Estimated by a model fitted to DFT

Q: What does ML-predicted hybrid DFT (HSE06) give for In substituting for C paired with interstitial Co in 4H-SiC [P6<sub>3</sub>mc] (remark: shallow levels aren't counted)?
A: The charge-state transition level (2+/+) referenced to the VBM is 0.6 eV.

Q: What does surrogate hybrid DFT (HSE06) give for Nb on Hf's site next to Zr on Hf's site in monoclinic HfO2 [P21/c]?
A: The complex binding energy for Nb<sub>Hf</sub><sup>+</sup> + Zr<sub>Hf</sub><sup>0</sup> → (Nb<sub>Hf</sub>-Zr<sub>Hf</sub>)<sup>+</sup> (positive means attraction) is 0 eV.